Formula & Symmetry & System & Method & Remark & Result \\
\hline
AlCrO₂F₂ & P2₁/c, no. 14 & - & ML-r²SCAN+U & without LO-TO splitting & highest zone-center phonon 787 cm⁻¹ \\
gallium-antimony-selenium glass (32 at.% Ga, 39 at.% Sb and 29 at.% Se) & - & - & ML-r²SCAN+D3 & a learned potential made the glass & predicted gap without tail states 1.3 eV \\
ZrSiOTe₃ & Cmmm, no. 65 & - & ML-r2SCAN meta-GGA & without LO-TO splitting & highest zone-center phonon 763 cm⁻¹ \\
KAgSBr2Cl4 & P63/mmc & - & ML-r²SCAN+rVV10 & - & predicted band gap 1.4 eV \\
SiO₂/HfO₂ (amorphous, oxide dipole layer with Na/Lu = 75/25) & - & - & ML-r2SCAN meta-GGA & a learned potential made the glass; this method failed a lab check; the HfO2 is largely crystalline & threshold shift -1.34 V \\
Ti₄NiN₄ & C2/m, no. 12 & - & ML-GGA-PBEsol & - & phonon-limited resistivity at 300 K 43 μΩ cm \\
RbYTe₂ & P6₃/mmc, no. 194 & (101̄0)-oriented surface & an ML model of the study of adsorption in HSE06+D4 (starting from r²SCAN+rVV10's structures) & - & adsorption energy of CO by HSE06+D4 -0.6 eV \\
Re₂BrCl₇ & P2₁/c, no. 14 & (010)-oriented surface & ML-r²SCAN+rVV10 & - & surface energy 0.2 J/m² \\
V₁₅AsP₆₄ & C2, no. 5 & - & ML-r2SCAN meta-GGA & - & predicted band gap 0.0 eV \\
Sb₈Te₃As₄S₃ & Cc, no. 9 & - & ML-r²SCAN+rVV10 & - & shear modulus 20 GPa \\
amorphous Lu0.8Ge0.2O1.6 on GaN & - & - & ML-r²SCAN with hybrid band edges & a learned potential made the glass; this method failed a lab check & electron barrier 1.4 eV \\
Y₁₃Cu₁₀Ag₂Pd₆ & C2/m, no. 12 & - & ML-GGA-PBEsol & - & phonon-limited resistivity at 300 K 50 μΩ cm \\
Ta₅Si₃/InAlAs₂(001) stack & - & - & ML-r²SCAN with HSE06 band edges & this method failed a lab check & electron barrier 0.6 eV \\
Al3BiO6 & C2 & - & ML-r2SCAN meta-GGA & - & predicted band gap 3.6 eV \\
cubic RbH(100) deposited on cubic antiperovskite Sr₃BiN(100) & - & - & ML-r²SCAN+rVV10 & this method failed a lab check & work of separation 0.5 J/m² \\
RaHf₂Ga₃F₁₉ & P2₁2₁2₁, no. 19 & at 300 kelvin & ML-r2SCAN meta-GGA & - & isotopically pure lattice thermal conductivity 1.2 W/(m K) \\